Properties predicted by machine learning for real and hypothetical materials:

Q: What does ML-DFT-r2SCAN give for LaYTaSi2W (space group Cmm2)?
A: The first-moment Debye temperature is 350 K.

Task: estimate the ML-r²SCAN+U result for FeBiCa2O6 (space group Fm-3m).
Answer: first-moment Debye temperature 573 K

Q: What does ML-DFT-r2SCAN give for GaLaBaO4 (space group P2_1/m)?
A: The first-moment Debye temperature is 537 K.

Task: estimate the ML-DFT-r2SCAN result for YFe6Pd6 (space group Immm).
Answer: first-moment Debye temperature 300 K

Task: estimate the ML-r²SCAN+rVV10 result for Al5As3S3 (space group Cm).
Answer: first-moment Debye temperature 501 K

Task: estimate the ML-DFT-r2SCAN result for Sr4Ge3O10 (space group I4/mmm).
Answer: first-moment Debye temperature 628 K

Task: estimate the ML-r²SCAN+rVV10 result for Zr3Se2 (space group I4/mmm).
Answer: first-moment Debye temperature 313 K

Task: estimate the ML-DFT-r2SCAN result for layered perovskite Ta2SrK2O7.
Answer: first-moment Debye temperature 583 K

Q: What does ML-DFT-r2SCAN give for NbCa2N3 (space group C2/c)?
A: The first-moment Debye temperature is 666 K.

Q: What does ML-r²SCAN+rVV10 give for calcium selenogallate (space group Cccm)?
A: The first-moment Debye temperature is 293 K.

Q: What does ML-r²SCAN+U give for Ni2Ba3O5 (space group P222_1)?
A: The first-moment Debye temperature is 483 K.

Q: What does ML-DFT-r2SCAN give for Gd6SeO12 (space group R-3)?
A: The first-moment Debye temperature is 614 K.